A fitted model's guesses for possibly hypothetical materials (not first-principles results):

[ML-r²SCAN+rVV10 with HSE06 band edges] Pd(111)–rutile-type GeO2(101) interface: Schottky barrier height for electrons = 1.00 eV
[ML-r²SCAN+U+rVV10] TaMgCl6 (C2/m): hole effective mass mp* = 12.4 mₑ
[ML-DFT-HSE06] Ra2RuF8 (C2/m), (110) surface, from the bulk band edges: IP = 6.53 eV
[ML-DFT-r2SCAN] W2Cr3Si (R-3m, no. 166): estimated band gap = 0.00 eV
[ML-DFT-r2SCAN] (111)-oriented CoGa2In surface (Cmcm, no. 63): vacuum work function = 4.23 eV
[an ML model of a dielectric-dependent hybrid + SOC] junction between BaSnO3 and YLuO3, (001) orientation, at the in-plane lattice constant of LaYO3 (remark: this method failed a lab check): VBM of BaSnO3 relative to YLuO3 = -0.72 eV
[ML-r²SCAN+rVV10] P6/mmm ThNi2(10-11)/Fm-3m SrCl2(111) interface (remark: this method failed a lab check): work of separation = 0.63 J m⁻²
[ML-r²SCAN with HSE06's shift] amorphous lanthanum germanium oxide (Ge/(La+Ge) = 0.05) (remark: a learned potential made the glass; this method failed a lab check): estimated Tauc gap energy ET = 4.87 eV
[ML-DFT-r2SCAN] Ga3AsTeSe2 (Cm, no. 8): electron effective mass m* = 0.129 mₑ
[ML-DFT-r2SCAN] La2NiPt3Ge4 (P-4m2, no. 115): unscreened plasma frequency = 4.34 eV
[ML-HSE06 + SOC] In0.5Al0.5P/Zn0.8125Cd0.1875Se on Ge0.875Sn0.125(001) (remark: this method failed a lab check): CBM of Zn0.8125Cd0.1875Se relative to In0.5Al0.5P = -0.23 eV
[ML-DFT-r2SCAN] LaSi6Ni8Ag (I4/mmm, no. 139): αV/3 at 300 K = 11.9 ×10⁻⁶ K⁻¹